## Fr3GdSb2O6 (P-3m1)
ML-r2SCAN results
hole mass: 1.40 m_e